1. Li3Cd4O10 (P21/c): ML-r²SCAN shear modulus 32.6 GPa
2. SnTeSe4 (P2/m): ML-r²SCAN+rVV10 shear modulus 18.3 GPa
3. La2Zr6ScI6N9 (I-42d): ML-r²SCAN+rVV10 shear modulus 29.5 GPa
4. Au7Nb7Zr7Ca (R32): ML-r²SCAN shear modulus 58 GPa
5. AgVO5As (C2/c): ML-r²SCAN+U shear modulus 50 GPa
6. GdEuLiS3 (C2/m): ML-r²SCAN shear modulus 36.8 GPa
7. YCsSe2 (P63/mmc): ML-r²SCAN shear modulus 23.3 GPa
8. ordered TmZnGe0.5Si0.5 (C2/m): ML-r²SCAN shear modulus 62 GPa